## Sn3Rh2In2(11-20) surface [R-3m]
ML-DFT (r2SCAN) results
vacuum work function: 4.40 eV

## Ca2Ho2AlGaO8 [P-1]
ML-hybrid DFT (HSE06) results
remark: 4f levels left out
predicted band gap: 5.68 eV

## Li3Cu3BiAsSe8 [I-42m]
ML-GW (G0W0@HSE06) results
predicted band gap: 0.91 eV

## InAs/InAs0.5625Sb0.4375 on GaSb(110)
ML-HSE06+SOC results
remark: this method failed a lab check
valence band offset ΔE_v (positive if lower in InAs0.5625Sb0.4375): -0.49 eV

## BaF2 (111) (Fm-3m) on Ge2N2O (010) (Cmc2_1)
ML-r²SCAN+rVV10 with HSE06 band edges results
valence band offset ΔE_v (positive if lower in Ge2N2O): -3.02 eV

## CdSnAs2 (110) (I-42d) on Ga2O3 (100) (C2/m)
ML-r²SCAN+rVV10 with HSE06 band edges results
valence band offset ΔE_v (positive if lower in Ga2O3): 2.91 eV

## YGe2P2 [I4/mmm]
ML-DFT (r2SCAN) results
bulk resistivity at room temperature: 24.5 μΩ·cm

## SrZrO3/KNbO3 interface (substrate: CaZrO3(001))
an ML model of a dielectric-dependent hybrid+SOC results
remark: this method failed a lab check
valence band offset ΔE_v (positive if lower in KNbO3): -0.54 eV

## Ra2SrWO6 [C2/m], W on Sr's site, in the growth that favours it most
ML-r²SCAN with HSE06 band edges results
remark: further charges may be stable
defect formation energy with E_F halfway between the VBM and CBM: -2.63 eV

## ZrSc5TaGa2Ru3 [P4/mmm]
ML-DFT (r2SCAN) results
ħω_p: 3.34 eV

## KHC2O2 [P-1]
ML-DFT (r2SCAN) results
optical dielectric constant: 2.46

## MgS0.4375Te0.5625/MgSe0.875Te0.125 on GaSb(110)
ML-HSE06+SOC results
remark: this method failed a lab check
valence band offset ΔE_v (positive if lower in MgSe0.875Te0.125): 0.42 eV

## AlGaN2 (10-10) with an Y5Si3 overlayer
ML-r²SCAN with HSE06 band edges results
remark: this method failed a lab check
electron Schottky barrier: 1.68 eV

## Ag2O2 [P6_3/mmc], V_Ag migration, ion charge: 1, path: the easiest
ML-HSE06 on a learned potential's paths results
diffusion energy barrier: 0.49 eV

## Si10H16VN6 [P-1]
ML-r²SCAN+rVV10 results
hole effective mass: 16.8 m_e

## FeSn7(111) surface [Fm-3m]
ML-DFT (r2SCAN) results
meta-GGA (r2SCAN) adsorption energy for *H: 0.04 eV

## Tl2BiInO4 [P2_1]
ML-DFT (r2SCAN) results
remark: without LO-TO splitting
highest phonon wavenumber at q = 0 (without LO–TO splitting): 568 cm-1

## Rb2Pd3S4 [Fddd]
ML-r²SCAN and HSE06 results
static k value: 9.3

## AlPSb (Sb fraction 0.75)/In0.4375Al0.4375Ga0.125Sb interface (substrate: InAs(001))
ML-HSE06+SOC results
remark: this method failed a lab check
valence band offset ΔE_v (positive if lower in In0.4375Al0.4375Ga0.125Sb): -0.51 eV

## crystalline BaYN2 gate on Al2O3
ML-DFT (r2SCAN) results
remark: a learned potential made the glass
unrelaxed W_sep: 2.44 J/m2

## RbNiF6 [Fm-3m], (110) surface, from the bulk band edges
ML-DFT (r2SCAN) results
valence band maximum below the vacuum level: 9.05 eV

## LiPaCS [P1]
ML-hybrid DFT (HSE06) results
predicted band gap: 1.11 eV

## TiAl (101)/Pt2Si (100) (ThH2 type)
ML-r²SCAN+rVV10 results
remark: this method failed a lab check
ideal work of separation (W_sep): 3.82 J/m2

## V (110)/LaPO4 (010) (monazite type)
ML-r²SCAN+rVV10 with HSE06 band edges results
electron Schottky barrier: 2.82 eV